Output of a DFT surrogate:

## CaPb3 on SiGe(100)
ML-r²SCAN results
specific interfacial energy: 0.39 J/m2

## amorphous S16Al24Se60
ML-r2SCAN+D3 results
remark: a learned potential made the glass
energy of formation: -0.47 eV/atom

## amorphous Al36Na26Ti19Ca19 oxide
ML-r2SCAN+rVV10 results
remark: a learned potential made the glass
gravimetric density: 2.93 g/cm³

## Mn2OBr2 (I41/amd)
ML-r²SCAN results
remark: without LO-TO splitting
highest Γ-point phonon frequency: 532 1/cm

## (H3O)2ZrF6 (C2/c)
ML-r2SCAN+rVV10 results
conduction-band effective mass: 17.4 m0

## hexagonal Pm(0001)/tetragonal SrS2(100)
ML-r2SCAN+rVV10 results
remark: this method failed a lab check
work of interfacial separation: 2.71 J/m2

## Hf5Ti4Zn2Mo2N (Pmmn), neutral Hf vacancy, Hf-rich
ML-PBEsol results
defect formation energy: 3.22 eV

## Ti4WBa3 (I4/mmm)
ML-r²SCAN results
incompressibility: 25.6 GPa